Surrogate-model predictions for possibly hypothetical materials

ML-r2SCAN+rVV10 with HSE06 band edges run on W(110)/diamond-type C(111) interface finished: n-type Schottky barrier height = 4.05 eV
ML-r2SCAN+rVV10 with HSE06 band edges run on Hf(0001) on LaAlO3(10−14) (rhombohedral perovskite structure) finished: n-type Schottky barrier height = 0.92 eV
ML-r2SCAN+rVV10 with HSE06 band edges run on Pt(111)/NaTaO₃(010) interface finished: n-type Schottky barrier height = 1.32 eV
ML-r2SCAN+rVV10 with HSE06 band edges run on Re(0001)/Ta₃N₅(110) interface finished: n-type Schottky barrier height = 0.42 eV